Calculated results with some random noise added

[approximate r2SCAN] rutile GeO2, interstitial Ga atom, q = +3: activation energy for migration (along [0 0 1]) = 0.96 eV
[approximate r2SCAN] fcc Ag, Au_Ag–V_Ag complex: migration barrier (in all three dimensions) = 0.31 eV
[approximate r2SCAN] Rh (space group Fm-3m), Rh-site Zr with an adjacent Rh vacancy, fcc: migration enthalpy (in all three dimensions) = 2.13 eV
[approximate r2SCAN] Si3N4, C on the N site paired with a N vacancy [0], β-phase (remark: In r2SCAN a form with the empty site further from the guest, or the host further rearranged, lies up to 0.4 eV below the lowest compact form; The program warned of excitonic_instability at the lowest form or on the highest hop, so an electronic state may not be the lowest; At the highest saddle the closed shell isn't the lowest electronic state): kinetic barrier to long-range diffusion (at least along [0 0 1]) = 5.45 eV
[approximate r2SCAN] Al2O3, O-site Cl with an adjacent O vacancy in the +1 charge state, corundum (remark: At the highest saddle the closed shell isn't the lowest electronic state): migration enthalpy (within the (0 0 1) plane) = 4.88 eV
[approximate HSE06] HfO2 (space group P21/c, no. 14), vanadium interstitial migration, monoclinic, 2+ charge state, unpaired electrons: 3: migration barrier (along [1 0 1]) = 2.53 eV
[approximate HSE06] zircon, ZrSiO4, interstitially diffusing Al [+3]: activation energy for migration (along [0 0 1]) = 0.28 eV
[approximate DFT-r2SCAN] zirconium dioxide (space group P21/c), vanadium interstitial migration, monoclinic, charge state +5: migration barrier height along [1 0 1] = 2.46 eV